Estimated by a model fitted to DFT

* ZnGeAs2 (101) on LiAlSi (110): ML-estimated r2SCAN+rVV10 interface separation energy 1.02 J m⁻²
* CuAl2 (101) on CaHBr (001): ML-estimated r2SCAN+rVV10 (remark: this method failed a lab check: work of separation) interface separation energy 0.19 J m⁻²
* Ti5Si3 (10-10) on Ti2AlN (0001): ML-estimated r2SCAN+rVV10 interface separation energy 4.68 J m⁻²
* CuAu (101) on Co2Si (001): ML-estimated r2SCAN+rVV10 interface separation energy 2.83 J m⁻²
* TmAu (110) on GeAsSe (001): ML-estimated r2SCAN+rVV10 (remark: this method failed a lab check: work of separation) interface separation energy 1.49 J m⁻²
* P-1 HfZrO4(001) [baddeleyite (001)] on R-3m B6O(01-12): ML-estimated r2SCAN+rVV10 interface separation energy 3.53 J m⁻²
* TiSi2 (010) (Cmcm) on NbIr (101): ML-estimated r2SCAN+rVV10 interface separation energy 4.47 J m⁻²
* Nb5N6 (10-12) on FeAs2 (010): ML-estimated r2SCAN+rVV10 (remark: this method failed a lab check: work of separation) interface separation energy 1.85 J m⁻²